We used a machine-learned model to estimate what the named method would give for every value below; these are not calculations or measurements. Some random noise has been added.

Surrogate r2SCAN meta-GGA puts the work of separation for Nb(110) on Ta2C(01-11) with C impurities at 1.3e15 cm⁻² between them (remark: not checked against measurements) at 3.5 J m⁻².
In this work, the work of separation (relaxed separated slabs minus the joined interface, per unit area, with the impurity on its preferred side) for an interface holding 1.3e15 O atoms per square centimetre between Pt3Sn(111) and V-terminated VB2(0001) (remark: this method has passed no lab check, and failed one on pairs that react) at the surrogate r2SCAN+rVV10 level is 1.1 J m⁻².
The value we adopt for the surrogate r2SCAN+rVV10 work of separation of the Pb(001)/Y2SiO5(001) interface with S at 8.3 atoms per nm² (remark: this method failed a lab check: a work of adhesion's change between two substrates) is 0.56 J m⁻².
This section concerns the Ru(0001)-on-Zr-terminated CaZrO3(010) interface carrying S at a dose of 7.3e14 cm^-2 (remark: not checked against measurements), whose relaxed adhesion energy (work per area to split the interface, minimized over which surface keeps the impurity) in surrogate r2SCAN meta-GGA is 0.20 J m⁻².
